{"formula": "trigonal Sc3AsTe2", "sg": "No. 164", "xc": "ML-DFT-r2SCAN", "visible light transmission (VLT) through a 10 nm film [%]": 54}
{"formula": "K4NaZr3O12", "sg": "Im-3m", "xc": "ML-DFT-r2SCAN", "visible light transmission (VLT) through a 10 nm film [%]": 97}
{"formula": "tetragonal Ru2AuAl3", "sg": "No. 123", "xc": "ML-DFT-r2SCAN", "visible light transmission (VLT) through a 10 nm film [%]": 31}
{"formula": "tetragonal LaYSn3Ru2", "sg": "No. 83", "xc": "ML-DFT-r2SCAN", "visible light transmission (VLT) through a 10 nm film [%]": 29}
{"formula": "trigonal Ca2Y3Zn", "sg": "No. 150", "xc": "ML-DFT-r2SCAN", "visible light transmission (VLT) through a 10 nm film [%]": 37}
{"formula": "monoclinic BaAl3Zn", "sg": "No. 12", "xc": "ML-DFT-r2SCAN", "visible light transmission (VLT) through a 10 nm film [%]": 16}
{"formula": "monoclinic La6AsC2Se3", "sg": "No. 12", "xc": "ML-r2SCAN+rVV10", "visible light transmission (VLT) through a 10 nm film [%]": 57}
{"formula": "hexagonal Er3Ru4Al12", "sg": "No. 194", "xc": "ML-DFT-r2SCAN", "visible light transmission (VLT) through a 10 nm film [%]": 27}
{"formula": "monoclinic Ca2Mo6O13", "sg": "No. 12", "xc": "ML-DFT-r2SCAN", "visible light transmission (VLT) through a 10 nm film [%]": 79}
{"formula": "WAu5Al2", "sg": "Immm", "xc": "ML-DFT-r2SCAN", "visible light transmission (VLT) through a 10 nm film [%]": 23}
{"formula": "Ga2B3", "sg": "P63/mmc", "xc": "ML-DFT-r2SCAN", "visible light transmission (VLT) through a 10 nm film [%]": 27}
{"formula": "TiTa3Ni2", "sg": "Fmm2", "xc": "ML-DFT-r2SCAN", "visible light transmission (VLT) through a 10 nm film [%]": 19}
{"formula": "trigonal Mn2IrPd4Rh5", "sg": "No. 162", "xc": "ML-DFT-r2SCAN", "visible light transmission (VLT) through a 10 nm film [%]": 15}
{"formula": "Y3Ru2Si4", "sg": "C2/m", "xc": "ML-DFT-r2SCAN", "visible light transmission (VLT) through a 10 nm film [%]": 31}
{"formula": "tetragonal LaBi2O4Se", "sg": "No. 123", "xc": "ML-DFT-r2SCAN", "visible light transmission (VLT) through a 10 nm film [%]": 86}
{"formula": "SrIn4Pb3", "sg": "Immm", "xc": "ML-DFT-r2SCAN", "visible light transmission (VLT) through a 10 nm film [%]": 16}